# Approximate values from a learned model (not first-principles results)

the junction between indium arsenide and GaSb₀.₆₂₅P₀.₃₇₅ (substrate: InP(001)) was studied in ML-HSE06 + SOC (remark: this method failed a lab check), where its ΔE_v (InAs relative to GaP₀.₃₇₅Sb₀.₆₂₅) equals -0.24 eV.